Predictions of a model fitted to DFT for possibly hypothetical materials:

Compound & Space group & Method & ΔH_f [eV/atom] \\
\hline
Hf10Th2Bi7P & I4/mcm & ML-DFT-LDA & -0.46 \\
SnNb5TiTe & Pmm2, no. 25 & ML-r2SCAN+rVV10 & -0.27 \\
NiBaTl2F6 & P21/c, no. 14 & ML-r2SCAN+U & -2.71 \\
PuKRb2F6 & P21/c, no. 14 & ML-DFT (r2SCAN) & -3.41 \\
CuCrP2O8 & P21/m, no. 11 & ML-r2SCAN+U & -2.11 \\
LaSnTe2 & R-3m, no. 166 & ML-r2SCAN+rVV10 & -1.07 \\
Hf6PTe4 & P3 & ML-DFT (r2SCAN) & -0.86 \\
GaIn2Ba & Amm2, no. 38 & ML-DFT (r2SCAN) & -0.46 \\
Ga3Ni6VTa2 & I4/mmm, no. 139 & ML-DFT (r2SCAN) & -0.33 \\
Sn2ThY & Pmma, no. 51 & ML-DFT (r2SCAN) & -0.73 \\
MgTi3Zn2Cu3Sn6 & P-4m2 & ML-DFT (r2SCAN) & -0.17 \\
CrCuAs2S6 & P21/c, no. 14 & ML-r2SCAN+rVV10 & -0.37 \\